Machine-learning estimates, not calculations

Calculations on P6/mmm YSi2(10-10) on Pnma BaH2(100) with surrogate r²SCAN+rVV10 (remark: this method failed a lab check: work of separation) yield a W_sep of 0.95 J/m2.

With surrogate r²SCAN+rVV10, we obtain for C2/m CoGe(110) on C2/m TaAs2(20-1) a W_sep of 2.38 J/m2.

Calculations on Fm-3m Cu(111) on Pmc21 AlGaN2(010) [wurtzite (10-10)] with surrogate r²SCAN+rVV10 (remark: this method failed a lab check: work of separation) yield a W_sep of 2.01 J/m2.

With surrogate r²SCAN+rVV10, we obtain for P213 CoSi(100) on Cmcm LaRh(010) a W_sep of 2.54 J/m2.

With surrogate r²SCAN+rVV10, we obtain for Fd-3m LiGa(100) on P4/mmm MnPt(001) a W_sep of 2.85 J/m2.

With surrogate r²SCAN+rVV10, we obtain for Na₂HgO₂(001)/ZrS₂(0001) a W_sep of 0.39 J/m2.

Calculations on cubic C(110)/BaSnO₃(100) with surrogate r²SCAN+rVV10 yield a W_sep of 1.58 J/m2.

Calculations on Ir₂P(110)/BiGaO₃(001) with surrogate r²SCAN+rVV10 (remark: this method failed a lab check: work of separation) yield a W_sep of 1.08 J/m2.

Calculations on YB₂(101̄1)/NiAl(110) with surrogate r²SCAN+rVV10 yield a W_sep of 2.55 J/m2.

Calculations on InTe(111)/WB₂(0001) with surrogate r²SCAN+rVV10 yield a W_sep of 2.42 J/m2.

With surrogate r²SCAN+rVV10, we obtain for Ta(100)/LaMg(110) a W_sep of 2.75 J/m2.

With surrogate r²SCAN+rVV10, we obtain for Ta₂N(0001)/RuTe₂(111) (remark: this method failed a lab check: work of separation) a W_sep of 3.35 J/m2.

With surrogate r²SCAN+rVV10, we obtain for α-W(110)/MgAu(100) a W_sep of 3.07 J/m2.

With surrogate r²SCAN+rVV10, we obtain for Re(101̄1)/TaP(103) a W_sep of 4.51 J/m2.

With surrogate r²SCAN+rVV10, we obtain for Hf₅Si₃(101̄0)/YPtSb(110) (remark: this method failed a lab check: work of separation) a W_sep of 2.88 J/m2.

With surrogate r²SCAN+rVV10, we obtain for Co₂MnGe(110)/NaI(110) (remark: this method failed a lab check: work of separation) a W_sep of 0.6 J/m2.

With surrogate r²SCAN+rVV10, we obtain for the Cu(111)/TaN-ended Ta₂N(101̄1) interface (remark: this method has passed no lab check, and failed one on pairs that react) a W_sep of 2.6 J/m2.

With surrogate r²SCAN+rVV10, we obtain for Pd₇Se₄(110)/Na(110) a W_sep of 1.74 J/m2.

With surrogate r²SCAN+rVV10, we obtain for P6/mmm FeSn(0001) on P63/mmc SrIn2P2(0001) (remark: this method failed a lab check: work of separation) a W_sep of 1.96 J/m2.

With surrogate r²SCAN+rVV10, we obtain for YB₂(101̄1)/SrPd₅(0001) a W_sep of 3.77 J/m2.

Calculations on IrO₂(100)/Cu₂HgSiTe₄(001) with surrogate r²SCAN+rVV10 (remark: this method failed a lab check: work of separation) yield a W_sep of 1.39 J/m2.

Calculations on Hf₅Ge₃(101̄0)/ThTe(110) with surrogate r²SCAN+rVV10 yield a W_sep of 2.65 J/m2.

Calculations on Hf(101̄1)/CoPt(001) with surrogate r²SCAN+rVV10 yield a W_sep of 5.25 J/m2.

With surrogate r²SCAN+rVV10, we obtain for Hf₃Ge₂(111)/Ni₃N(0001) a W_sep of 4.58 J/m2.

With surrogate r²SCAN+rVV10, we obtain for C2/c GdNbO4(22-1) on P-1 Bi4O7(010) a W_sep of 0.5 J/m2.

With surrogate r²SCAN+rVV10, we obtain for Fm-3m Co(100) on P63/mmc Hf2S(0001) a W_sep of 4.55 J/m2.

With surrogate r²SCAN+rVV10, we obtain for CuRhO₂(011̄2)/cubic CdS(110) a W_sep of 1.36 J/m2.

With surrogate r²SCAN+rVV10, we obtain for Pm-3n Nb3Pt(110) on Pnnm Zr2Se(100) a W_sep of 2.71 J/m2.

Calculations on TiSe₂(0001)/IrO₂(100) with surrogate r²SCAN+rVV10 yield a W_sep of 0.47 J/m2.

Calculations on Pm-3m MgAu(100) on P-3m1 CaMg2N2(0001) with surrogate r²SCAN+rVV10 (remark: this method failed a lab check: work of separation) yield a W_sep of 1.24 J/m2.

Calculations on P63/mmc RhTe(10-11) on Im-3m Mo(111) with surrogate r²SCAN+rVV10 yield a W_sep of 3.87 J/m2.

With surrogate r²SCAN+rVV10, we obtain for LaTaO₄(100)/SrTa₂O₆(100) a W_sep of 1.37 J/m2.